Machine-learning estimates, not calculations

{"compound": "bixbyite In2O3", "space_group": "Ia-3", "system": "N on O's site next to S on O's site", "method": "surrogate HSE06", "remark": "shallow levels aren't counted", "charge-state transition level (1+/1-) referenced to the VBM [eV]": 2.43}